ML estimates for real and hypothetical materials (not calculations):

We ran ML-r²SCAN with HSE06 band edges on C on As's site in CaCuAs (space group P63/mmc) (in the growth that favours it most) (remark: further charges may be stable) and found that its formation energy with the Fermi level at midgap is 1.98 eV.

When the point defect Zn_i in ordered Zn0.75Mg0.25Te (space group P-43m, No. 215) (in the growth that favours it most) is calculated with ML-r²SCAN+rVV10 with HSE06 band edges (remark: further charges may be stable), the formation energy with the Fermi level at midgap is 2.10 eV.

When S on Cl's site in HfCl4 (space group P2/c) is calculated with an ML model of the study of a defect (r²SCAN+rVV10, against HSE06's band edges) (remark: further charges may be stable), the defect formation energy E_f (EF at midgap, most favorable chemical potentials) is 1.20 eV.

When P on Si's site in GeSi3O8 (space group P3221) (in the growth that favours it most) is calculated with ML-r²SCAN with HSE06 band edges (remark: further charges may be stable), the formation energy with the Fermi level at midgap is 0.25 eV.

When the point defect Cd_Ca in Cd2Ca3O5 (space group C2/m, No. 12) (in the growth that favours it most) is calculated with ML-r²SCAN with HSE06 band edges (remark: further charges may be stable), the formation energy with the Fermi level at midgap is 0.07 eV.

We ran ML-r²SCAN with HSE06 band edges on the point defect Li_Zn in ZnMgSeS (space group P3m1, No. 156) (in the growth that favours it most) (remark: further charges may be stable) and found that its formation energy with the Fermi level at midgap is 0.05 eV.

When the point defect Pd_Al in AlAs (aluminum arsenide) (space group F-43m, No. 216) is calculated with an ML model of the study of a defect (r²SCAN, against HSE06's band edges) (remark: further charges may be stable), the defect formation energy E_f (EF at midgap, most favorable chemical potentials) is 2.28 eV.

When the point defect N_S in AlInCu2S4 (space group I-42m, No. 121) (in the growth that favours it most) is calculated with ML-r²SCAN with HSE06 band edges (remark: further charges may be stable), the formation energy with the Fermi level at midgap is 2.22 eV.

When the point defect N_O in Mo2Bi2O9 (space group Fddd, No. 70) (in the growth that favours it most) is calculated with ML-r²SCAN with HSE06 band edges (remark: further charges may be stable), the formation energy with the Fermi level at midgap is 3.06 eV.

When the point defect V_Cd in ordered Mg0.75Cd0.25S (space group I4/mmm, No. 139) (in the growth that favours it most) is calculated with ML-r²SCAN with HSE06 band edges (remark: further charges may be stable), the formation energy with the Fermi level at midgap is 0.22 eV.

We ran ML-r²SCAN+rVV10 with HSE06 band edges on the point defect Se_i in ZnMnSe2 (space group Cm, No. 8) (in the growth that favours it most) (remark: further charges may be stable) and found that its formation energy with the Fermi level at midgap is 1.85 eV.

When the point defect V_Ge in K2GeO3 (potassium metagermanate) (space group P-1, No. 2) (in the growth that favours it most) is calculated with ML-r²SCAN+rVV10 with HSE06 band edges (remark: further charges may be stable), the formation energy with the Fermi level at midgap is 3.16 eV.

When the point defect Nb_Hf in Hf2N2Se (space group P63/mmc, No. 194) (in the growth that favours it most) is calculated with ML-r²SCAN with HSE06 band edges (remark: further charges may be stable), the formation energy with the Fermi level at midgap is 0.55 eV.

When the point defect Li_Zn in ZnMg5O6 (space group C2/m, No. 12) (in the growth that favours it most) is calculated with ML-r²SCAN with HSE06 band edges (remark: further charges may be stable), the formation energy with the Fermi level at midgap is -0.90 eV.

When F on O's site in YBO3 (space group P21/m) (in the growth that favours it most) is calculated with ML-r²SCAN with HSE06 band edges (remark: further charges may be stable), the formation energy with the Fermi level at midgap is 0.62 eV.

When the point defect Al_i in InSbS3 (space group Pnma, No. 62) (in the growth that favours it most) is calculated with ML-r²SCAN+rVV10 with HSE06 band edges (remark: further charges may be stable), the formation energy with the Fermi level at midgap is 0.94 eV.

When the point defect Fe_i in CoAs3 (cobalt triarsenide) (space group Im-3, No. 204) is calculated with an ML model of the study of a defect (r²SCAN, against HSE06's band edges) (remark: further charges may be stable), the defect formation energy E_f (EF at midgap, most favorable chemical potentials) is 2.53 eV.

We ran ML-r²SCAN with HSE06 band edges on the point defect V_Zn in ZnP2 (zinc diphosphide) (space group Pna21, No. 33) (in the growth that favours it most) (remark: further charges may be stable) and found that its formation energy with the Fermi level at midgap is 1.70 eV.

We ran an ML model of the study of a defect (r²SCAN+rVV10, against HSE06's band edges, with one trapped carrier's self-interaction removed) on the point defect Sb_Te in ordered Mg0.5Zn0.5Te (space group P-4m2, No. 115) (remark: further charges may be stable) and found that its defect formation energy E_f (EF at midgap, most favorable chemical potentials) is 0.74 eV.

When the point defect Li_Hg in HgCu2SiTe3Se (space group Cm, No. 8) (in the growth that favours it most) is calculated with ML-r²SCAN+rVV10 with HSE06 band edges (remark: further charges may be stable), the formation energy with the Fermi level at midgap is 0.10 eV.

When the point defect Tl_Ca in Ca2Ge3O8 (space group C2/m, No. 12) (in the growth that favours it most) is calculated with ML-r²SCAN with HSE06 band edges (remark: further charges may be stable), the formation energy with the Fermi level at midgap is 0.60 eV.

We ran an ML model of the study of a defect (r²SCAN+rVV10, against HSE06's band edges, with one trapped carrier's self-interaction removed) on the point defect Ge_P in Al13AsP10Se3 (space group P3, No. 143) (remark: further charges may be stable) and found that its defect formation energy E_f (EF at midgap, most favorable chemical potentials) is 0.79 eV.

We ran ML-r²SCAN with HSE06 band edges on the point defect Co_Nb in double perovskite NbCoSr2O6 (space group Fm-3m, No. 225) (in the growth that favours it most) (remark: further charges may be stable) and found that its formation energy with the Fermi level at midgap is 0.70 eV.

When the point defect Si_As in Zn2Sr2As3 (space group C2/m, No. 12) (in the growth that favours it most) is calculated with ML-r²SCAN with HSE06 band edges (remark: further charges may be stable), the formation energy with the Fermi level at midgap is 1.72 eV.